Estimates for ideal, clean interfaces

{"compound": "cubic RuAl(100)/rhombohedral NiCl2(0001)", "method": "surrogate r2SCAN+rVV10", "remark": "this method failed a lab check: work of separation", "work per unit area to separate the interface into two free surfaces [J m-2]": 0.91}
{"compound": "cubic TiRu(110)/CaFe2O4-type SrY2O4(001)", "method": "surrogate r2SCAN+rVV10", "remark": "this method failed a lab check: work of separation", "work per unit area to separate the interface into two free surfaces [J m-2]": 1.84}
{"compound": "orthorhombic Cu2SnTe3(010)/rhombohedral HgIn(10-14)", "method": "surrogate r2SCAN+rVV10", "work per unit area to separate the interface into two free surfaces [J m-2]": 0.73}
{"compound": "P-4m2 HgCdTe2(001) [zincblende (100)] on P42/mnm MgSb2O6(001)", "method": "surrogate r2SCAN+rVV10", "work per unit area to separate the interface into two free surfaces [J m-2]": 0.57}
{"compound": "hexagonal WC(11-20)/TiO2(101) (I41/amd)", "method": "surrogate r2SCAN+rVV10", "remark": "this method failed a lab check: work of separation", "work per unit area to separate the interface into two free surfaces [J m-2]": 2.22}
{"compound": "hexagonal La(0001)/WC-type MoP(0001)", "method": "surrogate r2SCAN+rVV10", "work per unit area to separate the interface into two free surfaces [J m-2]": 3.42}
{"compound": "hexagonal Nb2GaC(0001)/B2 TbMg(111)", "method": "surrogate r2SCAN+rVV10", "work per unit area to separate the interface into two free surfaces [J m-2]": 3.06}
{"compound": "B2 TiTc(100)/tetragonal Zr3GeO8(001)", "method": "surrogate r2SCAN+rVV10", "remark": "this method failed a lab check: work of separation", "work per unit area to separate the interface into two free surfaces [J m-2]": 2.84}